Properties predicted by machine learning for possibly hypothetical materials (not first-principles results):

With ML-r²SCAN, we obtain for B2 Ge1 O8 Tb2 (310) (Pbcn, orthorhombic) a surface energy of 1.16 J/m2.